Rough figures, taken from calculations and perturbed at random.

Approximate DFT-HSE06 predicts the trap level Et − Ev (0/-) for In_Ga–Li_Ga in monoclinic gallium(III) oxide to be about 1.71 eV.
System: C on Al's site next to Mg on Al's site in alpha-Al2O3 (R-3c); functional: approximate DFT-r2SCAN; trap level Et − Ev (2+/+): 0.01 eV.
The trap level Et − Ev (0/-) that approximate DFT-r2SCAN assigns to Cd on Ga's site next to P on N's site in wurtzite GaN (P63mc) (remark: Cd_Ga–P_N can rearrange into a lower defect) is 1.40 eV.
Using approximate DFT-r2SCAN, we find that the trap level Et − Ev (+/0) for an O_C center in 3C-silicon carbide is about 2.37 eV.
Q: What is the approximate DFT-r2SCAN trap level Et − Ev (-/3-) for Vac_N–Vac_Si in β-silicon nitride (P63/m)? A: about 1.90 eV.
Checked the approximate DFT-HSE06 trap level Et − Ev (-/2-) for Mg_B–Vac_N in h-boron nitride and got 5.7 eV.
This section concerns a vacancy of Si next to interstitial O in β-Si3N4 (P63/m) (remark: the host may rearrange around v_Si–O_i(-5); v_Si–O_i(-5) may not be converged; the host may rearrange around v_Si–O_i(-6); v_Si–O_i(-6) may not be converged; v_Si–O_i can rearrange into a lower defect), whose trap level Et − Ev (5-/6-) in approximate PBE0 is 4.6 eV.
As for S on O's site next to interstitial H in monoclinic HfO2 (P21/c) (remark: S_O–H_i(+7) is lower with its parts further apart; S_O–H_i(+7) may not be converged; S_O–H_i(+5) may not be converged; a level of S_O–H_i may be missing), the trap level Et − Ev (7+/5+) with approximate PBE0 comes out at about 0.99 eV.
In the case of La on Zr's site next to Ta on Zr's site in monoclinic ZrO2 (P21/c), the trap level Et − Ev (+/0) from approximate DFT-HSE06 is 0.7 eV.
For C_O–C_O in monoclinic zirconium dioxide (P21/c) (remark: C_O–C_O(+8) has rearranged away from the named sites; C_O–C_O(+8) may not be converged; C_O–C_O(+6) may not be converged; a level of C_O–C_O may be missing), approximate PBE0 gives the trap level Et − Ev (8+/6+) as 1.97 eV.
Here the trap level Et − Ev (0/2-) for Ca on Ga's site next to Li on Ga's site in wurtzite GaN (P63mc) (remark: the host may rearrange around Ca_Ga–Li_Ga(0)) is given by approximate DFT-HSE06 as about 1.56 eV.
Approximate DFT-HSE06 predicts the trap level Et − Ev (+/2-) for N_O–N_O in cubic yttria (Ia-3) to be about 3.28 eV.
Within the approximate DFT-r2SCAN approximation, the trap level Et − Ev (-/3-) for Mg_Zr–Y_Zr in m-zirconium dioxide takes the value about 1.1 eV.
